These calculated values have been blurred a little, so none is exact

- 2H-WS2 (space group P63/mmc), N on S's site next to Nb on W's site: approximate HSE binding energy of the complex for N_S^- + Nb_W^- → (N_S-Nb_W)^2- (energy released on pairing) -0.78 eV
- alpha-quartz SiO2 (space group P3221), B on Si's site next to interstitial Na: approximate HSE binding energy of the complex for B_Si^- + Na_i^+ → (B_Si-Na_i)^0 (energy released on pairing) 1.3 eV
- rhombohedral LaAlO3 (space group R-3c), migration of the Cl interstitial, singly negative: approximate HSE (remark: The lowest form's or the saddle's largest moves, in the smaller cell and then in HSE06, add up to over 0.8 Å, so HSE06's value is less sure) three-dimensional migration energy 0.85 eV
- cubic BN, S-on-N substitution paired with a N vacancy defect: approximate HSE (remark: S_N–v_N can rearrange into a lower defect; v_N can rearrange into a lower defect) binding energy of the complex for S_N^+ + v_N^0 → (S_N-v_N)^+ (energy released on pairing) 1.02 eV
- θ-Al2O3 (space group C2/m), migration of the La_Al–v_Al pair, triply negative: approximate r²SCAN (remark: The r2SCAN search in the smaller supercell gave a path whose top lies 0.3 eV above this path's highest saddle in that same cell) migration energy along [0 1 0] 3.22 eV
- HfO2 (space group Pca2_1), C-on-O substitution paired with a Ti-on-Hf substitution: approximate HSE (2+/2-) thermodynamic transition level above the valence band edge 2.99 eV
- fluorite-type CoSi2 (space group Fm-3m), migration of the Pt_Co–v_Co pair: approximate r²SCAN three-dimensional migration energy 2.67 eV
- InP, S-on-P substitution paired with a Si-on-In substitution: approximate HSE binding energy of the complex for S_P^+ + Si_In^+ + e⁻ → (S_P-Si_In)^+ (energy released on pairing) -0.52 eV
- monoclinic Ga2O3, Ca-on-Ga substitution paired with a Cl-on-O substitution: approximate HSE (+/0) thermodynamic transition level above the valence band edge 0.84 eV
- tetragonal SrTiO3 (space group I4/mcm), migration of the P interstitial, net charge +5: approximate r²SCAN three-dimensional migration energy 2.5 eV
- HfZrO4 (space group Pc), La-on-Zr substitution paired with a W-on-Hf substitution, an ordered alloy: approximate HSE (remark: some electrons of La_Zr–W_Hf(-4) may be the host's own; some electrons of W_Hf(-3) may be the host's own) binding energy of the complex for La_Zr^- + W_Hf^3- → (La_Zr-W_Hf)^4- (energy released on pairing) -0.14 eV
- 4H-SiC (space group P63mc), B on C's site next to Be on Si's site: approximate HSE (remark: B_C–Be_Si(+2) can rearrange into a lower defect; B_C–Be_Si(+2) has rearranged away from the named sites; B_C–Be_Si can rearrange into a lower defect) binding energy of the complex for B_C^+ + Be_Si^0 + h⁺ → (B_C-Be_Si)^2+ (energy released on pairing) 2.5 eV
- InGaZnO4 (space group P2/m), Li on Zn's site next to a vacancy of Ga, an ordered alloy: approximate HSE (remark: the host may rearrange around Li_Zn–v_Ga(+2); Li_Zn–v_Ga can rearrange into a lower defect; the host may rearrange around v_Ga(0); v_Ga can rearrange into a lower defect) binding energy of the complex for Li_Zn^+ + v_Ga^0 + h⁺ → (Li_Zn-v_Ga)^2+ (energy released on pairing) 2.87 eV
- hexagonal La2O3 (space group P-3m1), migration of the Zr_La–v_La pair, doubly negative: approximate HSE Em in the (0 0 1) plane 1.32 eV
- MgO (space group Fm-3m), Zn migration by the interstitial mechanism, rock-salt, charge +2: approximate HSE three-dimensional migration energy 1.01 eV
- bixbyite In2O3, Sn-on-In substitution paired with a W-on-In substitution: approximate HSE (4+/3+) thermodynamic transition level above the valence band edge 1.7 eV
- zircon-type ZrSiO4, interstitial H paired with interstitial H: approximate HSE binding energy of the complex for H_i^- + H_i^- → (H_i-H_i)^2- (energy released on pairing) -0.26 eV
- diamond-cubic Ge (space group Fd-3m), vacancy of Ge next to interstitial F: approximate HSE (2-/3-) thermodynamic transition level above the valence band edge 0.58 eV
- AlAs, migration of the Zn interstitial, net charge 0: approximate r²SCAN three-dimensional migration energy 0.96 eV
- C (space group Fd-3m), Ru migration by the interstitial mechanism, diamond-cubic, charge 0, unpaired electrons: 2: approximate HSE (remark: If the spin changes on the way, to 0 unpaired electrons, the barrier in r2SCAN could be as low as 4.01 eV; If the spin changes on the way, to 0 unpaired electrons, the barrier in HSE06 could be as low as 3.85 eV) three-dimensional migration energy 4.44 eV
- AlN, B-on-Al substitution paired with a Sc-on-Al substitution: approximate HSE binding energy of the complex for B_Al^0 + Sc_Al^0 → (B_Al-Sc_Al)^0 (energy released on pairing) 0.1 eV
- C-type Y2O3, Ca-on-Y substitution paired with a Hf-on-Y substitution: approximate HSE binding energy of the complex for Ca_Y^0 + Hf_Y^+ → (Ca_Y-Hf_Y)^+ (energy released on pairing) 0.1 eV
- CdTe, As-on-Te substitution paired with a Ga-on-Cd substitution: approximate HSE (remark: the host may rearrange around As_Te(+1)) binding energy of the complex for EF at the VBM (energy released on pairing) -0.19 eV
- Si, migration of the Na interstitial, singly positive: approximate r²SCAN three-dimensional migration energy 1.04 eV
- wurtzite GaN (space group P63mc), In on Ga's site next to P on N's site: approximate HSE binding energy of the complex for EF at the VBM (energy released on pairing) -0.15 eV
- monoclinic ZrO2, Ge-on-Zr substitution paired with an Y-on-Zr substitution: approximate HSE binding energy of the complex for EF at midgap (energy released on pairing) 0.51 eV
- beta-Si3N4, Al-on-Si substitution paired with interstitial H: approximate HSE binding energy of the complex for EF at the CBM (energy released on pairing) -0.85 eV
- YOF (space group R-3m), Ni migration by the interstitial mechanism, rhombohedral, charge +2, unpaired electrons: 2: approximate r²SCAN (remark: In r2SCAN the search met a form with two or more host atoms on other elements' sites, 2.5 eV under the path's top) Em in the (0 0 1) plane 2.54 eV
- rutile GeO2 (space group P42/mnm), Al on Ge's site next to F on O's site: approximate HSE binding energy of the complex for neutral pair from neutral constituents (energy released on pairing) 3.39 eV